These calculated values have been blurred a little, so none is exact.

In the case of TiAl3 on a Cd2SeTe(001) substrate (remark: this method failed its lab check), the n-type Schottky barrier height from approximate r2SCAN with HSE06 band edges is about -0.1 eV.
Here the n-type Schottky barrier height for RhPb2 on 4H-SiC(000-1) (remark: this method failed its lab check) is given by approximate r2SCAN with HSE06 band edges as 1.26 eV.
For LaRh2 on a GaN(0001) substrate (remark: this method failed its lab check), approximate r2SCAN with HSE06 band edges gives the n-type Schottky barrier height as 1.49 eV.
This section concerns BaSi6 on a CdZnTe2(001) substrate (remark: this method failed its lab check), whose n-type Schottky barrier height in approximate r2SCAN with HSE06 band edges is about -0.45 eV.
Density functional theory with approximate r2SCAN with HSE06 band edges puts the n-type Schottky barrier height for TiS on a 4H-SiC(0001) substrate (remark: this method failed its lab check) at about -0.3 eV.
The n-type Schottky barrier height for Hf2Cu on a β-Ga2O3(001) substrate (remark: this method failed its lab check), according to approximate r2SCAN with HSE06 band edges, is about -0.22 eV.
